# Output of a DFT surrogate for real and hypothetical materials

When Rh$_{4}$Si$_{2}$TaTi in #82 is calculated with ML-r2SCAN, the volume-specific absorption cross-section σ$_{abs}$/V of a small sphere in H₂O (400–700 nm) is 9.1 μm²/μm³.
We ran ML-r2SCAN on Au$_{2}$In$_{3}$Mg$_{3}$ in #189 and found that its volume-specific absorption cross-section σ$_{abs}$/V of a small sphere in H₂O (400–700 nm) is 7.89 μm²/μm³.
When AgMg$_{3}$Sb$_{3}$ in #129 is calculated with ML-r2SCAN+rVV10, the volume-specific absorption cross-section σ$_{abs}$/V of a small sphere in H₂O (400–700 nm) is 14.0 μm²/μm³.
We ran ML-r2SCAN on Hf4CuZn3 in P4/mmm and found that its volume-specific absorption cross-section σ$_{abs}$/V of a small sphere in H₂O (400–700 nm) is 14.3 μm²/μm³.
When Al$_{2}$Ga$_{3}$Sr$_{3}$ in #63 is calculated with ML-r2SCAN, the volume-specific absorption cross-section σ$_{abs}$/V of a small sphere in H₂O (400–700 nm) is 13.5 μm²/μm³.
We ran ML-r2SCAN on Ir$_{5}$La$_{2}$Ni$_{5}$ in #47 and found that its volume-specific absorption cross-section σ$_{abs}$/V of a small sphere in H₂O (400–700 nm) is 12.7 μm²/μm³.
When RuPt2Al3 in P4/mmm is calculated with ML-r2SCAN, the volume-specific absorption cross-section σ$_{abs}$/V of a small sphere in H₂O (400–700 nm) is 21.9 μm²/μm³.
We ran ML-r2SCAN on Hf$_{6}$IrPd$_{2}$ in #71 and found that its volume-specific absorption cross-section σ$_{abs}$/V of a small sphere in H₂O (400–700 nm) is 15.1 μm²/μm³.
When Ca$_{2}$Ru$_{3}$Ta$_{3}$ in #47 is calculated with ML-r2SCAN, the volume-specific absorption cross-section σ$_{abs}$/V of a small sphere in H₂O (400–700 nm) is 12.4 μm²/μm³.
We ran ML-r2SCAN on Ag$_{3}$Fe$_{2}$IrSi$_{9}$Y$_{3}$ in #99 and found that its volume-specific absorption cross-section σ$_{abs}$/V of a small sphere in H₂O (400–700 nm) is 13.3 μm²/μm³.
When Ag$_{2}$Gd$_{3}$Ge$_{4}$ in #12 is calculated with ML-r2SCAN, the volume-specific absorption cross-section σ$_{abs}$/V of a small sphere in H₂O (400–700 nm) is 13.6 μm²/μm³.
When CN$_{3}$Ta$_{8}$Y$_{4}$ in #6 is calculated with ML-r2SCAN, the volume-specific absorption cross-section σ$_{abs}$/V of a small sphere in H₂O (400–700 nm) is 15.5 μm²/μm³.
When Ag$_{6}$CaMg$_{5}$ in #10 is calculated with ML-r2SCAN, the volume-specific absorption cross-section σ$_{abs}$/V of a small sphere in H₂O (400–700 nm) is 15.6 μm²/μm³.
When GaSc$_{6}$Sn$_{2}$ in #189 is calculated with ML-r2SCAN, the volume-specific absorption cross-section σ$_{abs}$/V of a small sphere in H₂O (400–700 nm) is 17.8 μm²/μm³.
When ScPd in Pnma is calculated with ML-r2SCAN, the volume-specific absorption cross-section σ$_{abs}$/V of a small sphere in H₂O (400–700 nm) is 20.6 μm²/μm³.
We ran ML-r2SCAN on ordered NiGe$_{0.75}$Si$_{0.25}$ in #11 and found that its volume-specific absorption cross-section σ$_{abs}$/V of a small sphere in H₂O (400–700 nm) is 14.0 μm²/μm³.
When Ni$_{2}$Sc$_{2}$Ti in #160 is calculated with ML-r2SCAN, the volume-specific absorption cross-section σ$_{abs}$/V of a small sphere in H₂O (400–700 nm) is 14.5 μm²/μm³.
We ran ML-r2SCAN on Ag$_{5}$LaLi$_{4}$ in #123 and found that its volume-specific absorption cross-section σ$_{abs}$/V of a small sphere in H₂O (400–700 nm) is 33.0 μm²/μm³.
We ran ML-r2SCAN on LaRhZn$_{2}$ in #62 and found that its volume-specific absorption cross-section σ$_{abs}$/V of a small sphere in H₂O (400–700 nm) is 14.5 μm²/μm³.
We ran ML-r2SCAN+rVV10 on Ga$_{2}$Se$_{5}$TeY$_{3}$ in #194 and found that its volume-specific absorption cross-section σ$_{abs}$/V of a small sphere in H₂O (400–700 nm) is 5.23 μm²/μm³.
When Al$_{9}$NiY$_{3}$Zn in #160 is calculated with ML-r2SCAN, the volume-specific absorption cross-section σ$_{abs}$/V of a small sphere in H₂O (400–700 nm) is 10.9 μm²/μm³.
When Cd$_{3}$Sn in #221 is calculated with ML-r2SCAN, the volume-specific absorption cross-section σ$_{abs}$/V of a small sphere in H₂O (400–700 nm) is 6.82 μm²/μm³.
When Mg$_{23}$Np$_{6}$Se in #155 is calculated with ML-r2SCAN, the volume-specific absorption cross-section σ$_{abs}$/V of a small sphere in H₂O (400–700 nm) is 17.3 μm²/μm³.
When Ga$_{2}$MgSr$_{5}$ in #140 is calculated with ML-r2SCAN, the volume-specific absorption cross-section σ$_{abs}$/V of a small sphere in H₂O (400–700 nm) is 46.6 μm²/μm³.
When AuGeHf$_{4}$N$_{2}$ in #187 is calculated with ML-r2SCAN, the volume-specific absorption cross-section σ$_{abs}$/V of a small sphere in H₂O (400–700 nm) is 17.0 μm²/μm³.
When C$_{3}$Ga$_{27}$N$_{6}$Ni$_{4}$Pd$_{2}$ in #71 is calculated with ML-r2SCAN, the volume-specific absorption cross-section σ$_{abs}$/V of a small sphere in H₂O (400–700 nm) is 12.2 μm²/μm³.
When Au$_{3}$Ba$_{7}$Sr in #156 is calculated with ML-r2SCAN, the volume-specific absorption cross-section σ$_{abs}$/V of a small sphere in H₂O (400–700 nm) is 61.5 μm²/μm³.
We ran ML-r2SCAN on Ni$_{4}$RhZn$_{5}$ in #123 and found that its volume-specific absorption cross-section σ$_{abs}$/V of a small sphere in H₂O (400–700 nm) is 23.2 μm²/μm³.
When Sr2Au7In in P-4m2 is calculated with ML-r2SCAN, the volume-specific absorption cross-section σ$_{abs}$/V of a small sphere in H₂O (400–700 nm) is 30.6 μm²/μm³.
When Y$_{2}$Zn$_{3}$Zr in #2 is calculated with ML-r2SCAN, the volume-specific absorption cross-section σ$_{abs}$/V of a small sphere in H₂O (400–700 nm) is 17.2 μm²/μm³.
We ran ML-r2SCAN on CaPdSi$_{3}$ in #107 and found that its volume-specific absorption cross-section σ$_{abs}$/V of a small sphere in H₂O (400–700 nm) is 14.1 μm²/μm³.
We ran ML-r2SCAN on IrRhV$_{6}$ in #65 and found that its volume-specific absorption cross-section σ$_{abs}$/V of a small sphere in H₂O (400–700 nm) is 9.5 μm²/μm³.